Machine-learning estimates, not calculations

At the ML-estimated r²SCAN+rVV10 level, Tl(0001) on YVO4(110) (zircon structure) (remark: this method failed a lab check: a work of adhesion's change between two substrates) shows an interfacial work of separation of 0.47 J/m2.